At the ML-DFT-r2SCAN level, orthorhombic Cu3NiZn2 (space group Pmmm) shows a ferromagnetic stabilization energy relative to the lowest competing magnetic order of 0 meV per magnetic atom.